Neural-network predictions for real and hypothetical materials (not first-principles results):

ML-r2SCAN run on film of PtNb on HfO2 (remark: a learned potential made the glass) finished: unrelaxed W_ad = 3.0 J m⁻²
ML-r2SCAN run on La3IrIn3Si2 (P-6) finished: formation energy per atom = -0.8 eV/atom